Estimates, from a fitted model

ML-estimated volume per atom [Å³ per atom]
Zn2B2CuO6 10.3
CCr2AgH4O10 11.2
Na3PrBi2 29
MnZnF6 11.9
DyMn2Ge2 17.4
Ho2AlGe2 21
tetragonal LiRu (I41/acd, No. 142) 13.6
NaFeH4Cl3O2 14.1
Gd3AsO7 13.4
Ba2La2Cu2Ti2S11 22
TbK3Ge4 30
Lu2O2CN2 13.3
C2V2O (P21/c) 9.4
V2CoBi7 25
SmYB4 12.4
Ba2Ni2Cl0.25Br0.75F7 15.8
K6CdPNO5 18.9
ErMg3Mn4O12 9.8
Dy2HgO4 14.9
ZnBiSeCl2 26
SmAg4Cd 20
Li2RuV6 14.0
rhombohedral NaYSe2 (R-3m, No. 166) 25
CuC2N4O8Cl2 14.9